Properties predicted by machine learning for known or invented materials.

AlN (000-1)–Fe interface
functional: ML-DFT-r2SCAN
interface energy: 4.5 J/m²

ZnO (000-1)–CoSn2 interface
functional: ML-DFT-r2SCAN
interface energy: 0.7 J/m²

α-Ga2O3 (0001)–Ca2In interface
functional: ML-DFT-r2SCAN
interface energy: -3.9 J/m²

c-BN (001)–Ta5Si3 interface
functional: ML-DFT-r2SCAN
interface energy: 4.3 J/m²

VNi3 on In2AsP(001)
functional: ML-DFT-r2SCAN
interface energy: 0.6 J/m²

AlN (000-1)–VH2 interface
functional: ML-DFT-r2SCAN
interface energy: 1.6 J/m²

Ge (111)–V interface
functional: ML-DFT-r2SCAN
interface energy: 0.2 J/m²

FeB4 on Ge(111)
functional: ML-DFT-r2SCAN
interface energy: 1.5 J/m²